Source of all values: a machine-learned model estimating the named method's output, not calculations or measurements. Some random noise has been added.

The ML-r2SCAN+rVV10 number for the relaxed work of separation (impurity left on the energetically preferred surface) of the Pd(111)/Hf-ended SrHfO3(101) (orthorhombic perovskite structure) stack with 14.3 atoms/nm² of F between the layers (remark: this method failed a lab check: a work of adhesion's change between two substrates) is 2.0 J/m2.
Next is the Rh(001)-on-Ti2N(111) (anti-rutile structure) interface carrying O at 4.7 atoms per nm² (remark: this method has passed no lab check, and failed one on pairs that react), where ML-r2SCAN+rVV10 puts the relaxed adhesion energy (work per area to split the interface, minimized over which surface keeps the impurity) at 2.6 J/m².
The relaxed interfacial work of separation obtained with ML-r2SCAN+rVV10 for Ag(001) in contact with C40-type TaSi2(0001) across an interface containing 9.1 atoms of Ti per square nanometre (remark: this method has passed no lab check, and failed one on pairs that react) is 2.81 J/m2.
For a system consisting of the Au(111)/Ga2O3(11-20) (corundum structure) interface after the addition of Ti at 1/4 monolayer coverage (remark: this method failed a lab check: a work of adhesion's change between two substrates), the ML-r2SCAN+rVV10 work of separation (relaxed separated slabs minus the joined interface, per unit area, with the impurity on its preferred side) is 1.7 J/m².
At the ML-r2SCAN+rVV10 level, the relaxed separation work for a layer of Nb(110) on a substrate of Ru-ended RuSi(111) (caesium chloride structure) with Mg at an areal density of 13.7 nm^-2 sandwiched between them (remark: this method has passed no lab check, and failed one on pairs that react) is 2.7 J/m².
For the relaxed work of separation (impurity left on the energetically preferred surface) of Sb(0001) in contact with anti-CdI2-type Ta2C(01-11) across an interface containing a sheet density of 8.2e14 P atoms per cm² (remark: this method has passed no lab check, and failed one on pairs that react), ML-r2SCAN+rVV10 yields 0.38 J/m2.
With exchange and correlation described by ML-r2SCAN+rVV10, the work of separation for the Cr(110)/rock salt-type NaF(001) interface after the addition of 3.2e14 atoms/cm² of C (remark: this method failed a lab check: a work of adhesion's change between two substrates) is 0.4 J/m².
Here the relaxed adhesion energy (work per area to split the interface, minimized over which surface keeps the impurity) for TiSi2(010) (C49 structure) covered first with C at 12.0 atoms per nm² and then with Al(111) (remark: this method has passed no lab check, and failed one on pairs that react) is given by ML-r2SCAN+rVV10 as 1.6 J/m2.
[ML-r2SCAN] The relaxed film-substrate work of separation for Ir(111) on wurtzite-type ZnO(10-10) with Ti at a coverage of 0.88 ML where the two meet (remark: not checked against measurements) is about 2.9 J/m².
